# Surrogate-model predictions for real and hypothetical materials

BaF2(110)/Fe(110) interface | ML-r2SCAN+rVV10 with HSE06 band edges | electron injection barrier: 3.0 eV
polar orthorhombic hafnia-type HfO2(100)/Re(0001) interface | ML-r2SCAN+rVV10 with HSE06 band edges | electron injection barrier: 2.1 eV